Learned estimates of DFT results for real and hypothetical materials.

compound; symmetry; system; theory; remark; result
Sr8NiPd2; C2/m; -; ML-r2SCAN+rVV10; -; resistivity–mean free path product (ρλ) 42.2 ×10⁻¹⁶ Ω m²
WF5 (tungsten pentafluoride); C2/c; -; ML-r2SCAN+U+rVV10 and HSE06; -; highest polar longitudinal optical phonon frequency 757 cm^-1
Rb12Na2LiHg9Br36; Im-3m; -; ML-r²SCAN; -; cohesive energy of the solid 2.35 eV atom⁻¹
CrCuIr2Cl6F6; P2/m; -; ML-r²SCAN; -; phonon contribution to the Helmholtz free energy (T = 50 K) 46.1 meV/atom
AgAu4In; Cmmm; -; ML-r²SCAN; -; imaginary part of the interband dielectric function at 1.5 eV 7.4
Li7I8; C2/m; -; ML-HSE; -; predicted smallest valence-to-conduction band separation at the same k-point 2.37 eV
Mn7F16; Amm2; -; ML-r2SCAN+U+rVV10; -; energy offset of the next same-spin conduction band 1.36 eV
Na3RuN3; Cmcm; -; ML-r²SCAN; -; E_coh with spin-orbit coupling 3.67 eV atom⁻¹
La2Si2O7 (lanthanum disilicate); P21/c; at 300 kelvin; ML-r²SCAN; -; lattice thermal conductivity κL 1.44 W/(m·K)
Ti2MnSiGe2; P2/c; -; ML-r²SCAN; -; elastic stiffness C12 76 GPa
Ti4Ir3Au2; I4/mmm; -; ML-r²SCAN; -; phonon contribution to the Helmholtz free energy (T = 50 K) 28.7 meV/atom
C12H15Cl2InO4; P-1; -; ML-r2SCAN+rVV10; -; V/N 10.15 Å^3/atom
Y3IrBr3; P21/m; -; ML-r2SCAN+rVV10; -; lowest plasma frequency ωp 0.51 eV
LiYMgMoN4; Pna21; -; ML-r²SCAN; -; Young's modulus 111 GPa
ordered Ca0.5Ba3.5InSi; C2/m; -; ML-r²SCAN; -; E_coh with spin-orbit coupling 2.89 eV atom⁻¹
Ba2AlInO5; Cmc21; antisite indium on the aluminum sublattice, at the allowed chemical potentials that minimize its formation energy; ML-r2SCAN+rVV10 with HSE06 band edges; further charges may be stable; energy of formation for net charge +2 with the electron chemical potential at the VBM -0.06 eV